crystal & symmetry & theory & result \\
\hline
TiNiP$_{2}$ & P4/nmm & ML-DFT-HSE06 & estimated band gap 0.0 eV \\
Be$_{24}$FeRu$_{7}$ & Pmmn & ML-DFT-r2SCAN & estimated band gap 0.0 eV \\
Ca$_{2}$NiMoO$_{6}$ & C2/m & ML-DFT-HSE06 & energy of formation -2.4 eV per atom \\
Sr$_{3}$CaZn$_{4}$O$_{12}$ & Cm & ML-DFT-HSE06 & estimated band gap 3.2 eV \\